ML estimates for known or invented materials

ML-r2SCAN run on amorphous B29Ta52Ir19 (remark: a learned potential made the glass) finished: density = 15.63 g/cm³